ML-r2SCAN+rVV10 with HSE06 band edges predicts that F-43m GaN(110) on P-3m1 MgAl2C2(0001), fit 2 has a VBM of the film relative to the substrate of -1.64 eV.